A fitted model's guesses for possibly hypothetical materials (not simulated directly)

Calculations on PdTe on 3C-SiC(001) with ML-r2SCAN with HSE06 band edges (remark: this method failed a lab check) yield an electron Schottky barrier of 0.5 eV. Calculations on ScAl3 on AlSb(001) with ML-r2SCAN with HSE06 band edges (remark: this method failed a lab check) yield an electron Schottky barrier of 0.8 eV. Calculations on the AlN (0001)/NiBi2 interface with ML-r2SCAN with HSE06 band edges (remark: this method failed a lab check) yield an electron Schottky barrier of 2.3 eV. With ML-r2SCAN with HSE06 band edges, we obtain for the GaN (000-1)/WIr3 interface (remark: this method failed a lab check) an electron Schottky barrier of 1.4 eV. With ML-r2SCAN with HSE06 band edges, we obtain for the BeTe (110)/YRh5 interface (remark: this method failed a lab check) an electron Schottky barrier of 1.7 eV. With ML-r2SCAN with HSE06 band edges, we obtain for the H-terminated diamond (110)/Pt2Sn3 interface (remark: this method failed a lab check) an electron Schottky barrier of 4.9 eV. Calculations on the Si (111)/YH2 interface with ML-r2SCAN with HSE06 band edges (remark: this method failed a lab check) yield an electron Schottky barrier of 0.2 eV. Calculations on the 4H-SiC (000-1)/NbRh interface with ML-r2SCAN with HSE06 band edges (remark: this method failed a lab check) yield an electron Schottky barrier of 1.2 eV. With ML-r2SCAN with HSE06 band edges, we obtain for the In2AsP (110)/Nb2Se interface (remark: this method failed a lab check) an electron Schottky barrier of -0.1 eV. Calculations on Ti2Cu3 on AlGaN2(0001) with ML-r2SCAN with HSE06 band edges (remark: this method failed a lab check) yield an electron Schottky barrier of 1.2 eV. With ML-r2SCAN with HSE06 band edges, we obtain for the Si (111)/Ti2N interface (remark: this method failed a lab check) an electron Schottky barrier of 0.4 eV. Calculations on the β-Ga2O3 (100)/ScNi2 interface with ML-r2SCAN with HSE06 band edges (remark: this method failed a lab check) yield an electron Schottky barrier of 0.1 eV. Calculations on the ZnS (001)/VPd2 interface with ML-r2SCAN with HSE06 band edges (remark: this method failed a lab check) yield an electron Schottky barrier of 1.3 eV. With ML-r2SCAN with HSE06 band edges, we obtain for the diamond (111)/CaBi2 interface (remark: this method failed a lab check) an electron Schottky barrier of 4.0 eV. Calculations on the H-terminated diamond (100)/Ni3B interface with ML-r2SCAN with HSE06 band edges (remark: this method failed a lab check) yield an electron Schottky barrier of 4.8 eV. Calculations on the GaN (000-1)/Pd3P interface with ML-r2SCAN with HSE06 band edges (remark: this method failed a lab check) yield an electron Schottky barrier of 1.6 eV. Calculations on the 4H-SiC (000-1)/HfMo2 interface with ML-r2SCAN with HSE06 band edges (remark: this method failed a lab check) yield an electron Schottky barrier of 1.6 eV. With ML-r2SCAN with HSE06 band edges, we obtain for the InGaP2 (110)/MoNi4 interface (remark: this method failed a lab check) an electron Schottky barrier of 0.8 eV. With ML-r2SCAN with HSE06 band edges, we obtain for the AlGaN2 (000-1)/YSn3 interface (remark: this method failed a lab check) an electron Schottky barrier of 1.7 eV. With ML-r2SCAN with HSE06 band edges, we obtain for the AlGaN2 (10-10)/La4Rh3 interface (remark: this method failed a lab check) an electron Schottky barrier of 1.9 eV. Calculations on the ZnO (0001)/Ta3Sb interface with ML-r2SCAN with HSE06 band edges (remark: this method failed a lab check) yield an electron Schottky barrier of -0.7 eV. With ML-r2SCAN with HSE06 band edges, we obtain for the c-BN (110)/ZrNi3 interface (remark: this method failed a lab check) an electron Schottky barrier of 3.0 eV. Calculations on the diamond (100)/WSi2 interface with ML-r2SCAN with HSE06 band edges (remark: this method failed a lab check) yield an electron Schottky barrier of 4.5 eV. With ML-r2SCAN with HSE06 band edges, we obtain for the ZnO (10-10)/Sc5Si3 interface (remark: this method failed a lab check) an electron Schottky barrier of -0.2 eV. Calculations on the c-BN (001)/TiRh3 interface with ML-r2SCAN with HSE06 band edges (remark: this method failed a lab check) yield an electron Schottky barrier of 3.6 eV. With ML-r2SCAN with HSE06 band edges, we obtain for Sc5Sn3 on 4H-SiC(000-1) (remark: this method failed a lab check) an electron Schottky barrier of 1.0 eV. With ML-r2SCAN with HSE06 band edges, we obtain for the Ge (111)/W interface (remark: this method failed a lab check) an electron Schottky barrier of 0.6 eV. Calculations on the BP (001)/ZrNi2Ga interface with ML-r2SCAN with HSE06 band edges (remark: this method failed a lab check) yield an electron Schottky barrier of 1.1 eV. With ML-r2SCAN with HSE06 band edges, we obtain for the InGaAs2 (001)/Fe2As interface (remark: this method failed a lab check) an electron Schottky barrier of 0.0 eV. With ML-r2SCAN with HSE06 band edges, we obtain for the diamond (100)/Er3Si5 interface (remark: this method failed a lab check; 4f levels left out) an electron Schottky barrier of 4.4 eV. Calculations on the 4H-SiC (0001)/Na interface with ML-r2SCAN with HSE06 band edges (remark: this method failed a lab check) yield an electron Schottky barrier of 1.2 eV. With ML-r2SCAN with HSE06 band edges, we obtain for ErZn12 on GaN(0001) (remark: this method failed a lab check; 4f levels left out) an electron Schottky barrier of 1.2 eV.